Estimated by a model fitted to DFT

estimated r²SCAN+rVV10 predicts that Mo (100) (Im-3m) deposited on NiGe (101) (Pnma) has a work of separation of 4.27 J/m².
estimated r²SCAN+rVV10 gives Ti2AlC (0001) (P63/mmc) deposited on PtCoO2 (0001) (R-3m) a work of separation of 7.29 J/m².
estimated r²SCAN+rVV10 gives NdHg (111) (Pm-3m) deposited on Na2PtO2 (001) (Immm) (remark: this method failed a lab check: work of separation) a work of separation of 1.06 J/m².
estimated r²SCAN+rVV10 predicts that NiAl(110) on Al-ended AlB2(0001) (aluminium diboride structure) (remark: this method has passed no lab check, and failed one on pairs that react) has a work of separation of 2.87 J/m².
estimated r²SCAN+rVV10 gives Fe2O3 (10-11) (R-3c) deposited on Si2N2O (110) (Cmc21) a work of separation of 2.42 J/m².
estimated r²SCAN+rVV10 predicts that PrB6 (111) (Pm-3m) deposited on Al5C3N (0001) (P63/mmc) (remark: this method failed a lab check: work of separation) has a work of separation of 1.2 J/m².
estimated r²SCAN+rVV10 gives Cu2GeTe3 (010) (Imm2) deposited on Re (0001) (P63/mmc) a work of separation of 2.21 J/m².
estimated r²SCAN+rVV10 predicts that Pnnm CuSe2(010) on P4/nmm BiOF(001) (remark: this method failed a lab check: work of separation) has a work of separation of 0.29 J/m².
estimated r²SCAN+rVV10 gives I41/amd YSi2(001) on I-4 Ni3P(110) a work of separation of 2.88 J/m².
estimated r²SCAN+rVV10 predicts that Hf5Si3 (0001) (P63/mcm) deposited on PtTe (0001) (R-3m) has a work of separation of 2.2 J/m².
estimated r²SCAN+rVV10 gives Fm-3m Cu(110) on I4/mmm Hf3Te2(001) a work of separation of 1.06 J/m².
estimated r²SCAN+rVV10 gives NbN (100) (Fm-3m) deposited on NaH (100) (Fm-3m) (remark: this method failed a lab check: work of separation) a work of separation of 0.73 J/m².
estimated r²SCAN+rVV10 gives Yb (100) (Fm-3m) deposited on CaH2 (011) (Pnma) (remark: this method failed a lab check: work of separation) a work of separation of 1.09 J/m².
estimated r²SCAN+rVV10 gives Fm-3m CaSe(100) on P4/nmm LaOF(001) a work of separation of 1.3 J/m².
estimated r²SCAN+rVV10 gives ZrGe2 (001) (Cmcm) deposited on AlP (110) (F-43m) (remark: this method failed a lab check: work of separation) a work of separation of 1.14 J/m².
estimated r²SCAN+rVV10 predicts that a film of Rh (001) on rock salt-type NaCl (110) (remark: this method failed a lab check: a work of adhesion's change between two substrates) has a work of separation of 0.78 J/m².
estimated r²SCAN+rVV10 predicts that ThN (111) (Fm-3m) deposited on YI3 (0001) (R-3) (remark: this method failed a lab check: work of separation) has a work of separation of 0.53 J/m².
estimated r²SCAN+rVV10 predicts that WSi2 (101) (I4/mmm) deposited on KNdTe2 (10-11) (R-3m) (remark: this method failed a lab check: work of separation) has a work of separation of 0.76 J/m².
estimated r²SCAN+rVV10 gives Co2Al9 (101) (P21/c) deposited on Mg (10-10) (P63/mmc) a work of separation of 2.1 J/m².
estimated r²SCAN+rVV10 predicts that Nb2C (100) (Pnma) deposited on LaZn5 (11-21) (P6/mmm) has a work of separation of 3.34 J/m².
estimated r²SCAN+rVV10 predicts that Pd3Sn (110) (Pm-3m) deposited on ThRh3 (100) (Pm-3m) has a work of separation of 3.82 J/m².
estimated r²SCAN+rVV10 gives Au (100) (Fm-3m) deposited on HfRu (100) (Pm-3m) a work of separation of 4.22 J/m².
estimated r²SCAN+rVV10 predicts that a film of Pt3Sn (111) on Si-ended W5Si3-type W5Si3 (110) (remark: this method has passed no lab check, and failed one on pairs that react) has a work of separation of 2.91 J/m².
estimated r²SCAN+rVV10 predicts that Ta2Se (001) (P4/nmm) deposited on MoSi2 (110) (I4/mmm) has a work of separation of 0.84 J/m².